Calculated results with some random noise added

At the approximate HSE level, the N(O)–Vac(O) complex in sinoite (disilicon dinitride oxide) (remark: at or just beyond a band edge in HSE06) shows a transition level above valence band (-2/-3) of 6.53 eV.